A fitted model's guesses for possibly hypothetical materials

When WMgRa2O6 (210) (Fm-3m) is calculated with ML-r²SCAN, the ionization energy is 4.56 eV.
We ran ML-r²SCAN on TiAlYBaO6 (010) (Pc) and found that its ionization energy is 5.79 eV.